Estimates for ideal, clean interfaces

formula  functional  remark  work of separation [J/m²]
Fm-3m Ir(111) grown on Pm-3m LaPd3(111)  ML-predicted r²SCAN+rVV10  -  3.45
Ccce AuSn4(010) grown on Fm-3m GeTe(100)  ML-predicted r²SCAN+rVV10  this method failed a lab check: work of separation  0.56
Li(110)/KBr(001)  ML-predicted r²SCAN+rVV10  this method failed a lab check: a work of adhesion's change between two substrates  0.27
C2/c Nb2O5(100) grown on C2/m Ca3V2O8(100)  ML-predicted r²SCAN+rVV10  -  1.04
Pna21 ZnGeN2(010) grown on F-43m BeSe(110)  ML-predicted r²SCAN+rVV10  -  0.72
P21/c MoO2(010) on I4/mcm V5Si3(110)  ML-predicted r²SCAN+rVV10  -  3.66
P63/mmc Ti3AlC2(0001) grown on R-3m MoB2(01-12)  ML-predicted r²SCAN+rVV10  -  4.18
P42/mnm MgSb2O6(001) grown on P4/nmm BaHfN2(001)  ML-predicted r²SCAN+rVV10  -  1.54
P21/c Pd7Se2(001) grown on Pm-3m ThTe(110)  ML-predicted r²SCAN+rVV10  -  3.27
Fd-3m ZrW2(110) on C2/c Ta2O5(100)  ML-predicted r²SCAN+rVV10  this method failed a lab check: work of separation  2.65
Fm-3m BaO(100) grown on R-3m NaScO2(10-14)  ML-predicted r²SCAN+rVV10  -  0.64
Fm-3m TbTe(100) grown on Fd-3m LaPt2(100)  ML-predicted r²SCAN+rVV10  -  1.57
Cmcm HfSi2(001) on P3221 SiO2(10-10)  ML-predicted r²SCAN+rVV10  this method failed a lab check: work of separation  2.43
R-3m BaNiF6(10-10) grown on Fm-3m LiCl(100)  ML-predicted r²SCAN+rVV10  -  0.29
I-42d CuAlS2(101) grown on Pnnm InS(101)  ML-predicted r²SCAN+rVV10  -  0.51
Cr(110) on Ni2B(101) (CuAl2 structure)  ML-predicted r²SCAN+rVV10  this method has passed no lab check, and failed one on pairs that react  4.58
I4/mmm TaNi2(110) grown on P63/mmc Ru(10-10)  ML-predicted r²SCAN+rVV10  -  5.8
Pm-3m Ti3InN(110) grown on F-43m InAs(110)  ML-predicted r²SCAN+rVV10  this method failed a lab check: work of separation  2.6
Fm-3m Rh2P(111) grown on Cc Ga2Se3(010)  ML-predicted r²SCAN+rVV10  this method failed a lab check: work of separation  1.23
P63/mmc Cd(10-10) grown on P63/mmc Sr(10-11)  ML-predicted r²SCAN+rVV10  -  1.41
Pm-3m YbHg(110) on I4/mcm Nb5Si3(110)  ML-predicted r²SCAN+rVV10  -  2.66
Cmcm Fe3Al2Si4(010) on Fm-3m LaSb(100)  ML-predicted r²SCAN+rVV10  -  1.48
P63/mmc NiSb(10-10) grown on Fd-3m LaPt2(100)  ML-predicted r²SCAN+rVV10  -  2.13
F-43m InP(100) on Pa-3 ZnSe2(100)  ML-predicted r²SCAN+rVV10  -  0.69